Approximate values from a learned model for possibly hypothetical materials (not simulated directly).

crystal; space group; method; root mean square (RMS) electron velocity on the Fermi surface [×10⁵ m/s]
Y4InSnC; Cmcm; ML-DFT (r2SCAN); 2.9
Sc2MnIr5B2; P4/mbm; ML-DFT (r2SCAN); 4.0
Ni14ZrPt; Amm2; ML-DFT (r2SCAN); 2.4
CoSe2; Pa-3; ML-DFT (r2SCAN); 3.7
HfN4Rh5; P4/mmm; ML-DFT (r2SCAN); 4.6
Ti8Ga4Ge5Mo6C4; Cm; ML-DFT (r2SCAN); 2.5
PdZn; P4/mmm; ML-DFT (r2SCAN); 11
MoCr2Pd9; P4/mmm; ML-DFT (r2SCAN); 2.5
BTh3Te2; I4/mmm; ML-r²SCAN+rVV10; 5.0
CeMn2Si2; I4/mmm; ML-DFT (r2SCAN); 1.9
Y3Pd2Ge3; Cmcm; ML-DFT (r2SCAN); 4.5
Ni4Rh3Zn; I4/mmm; ML-DFT (r2SCAN); 3.4
VPd2Au; P4/mmm; ML-DFT (r2SCAN); 3.8
V5Si2Sn3P5Pd5; R-3m; ML-DFT (r2SCAN); 2.8
Mg3CdPd16F4; F-43m; ML-DFT (r2SCAN); 2.6
RhPdSn4; P4/mmm; ML-DFT (r2SCAN); 9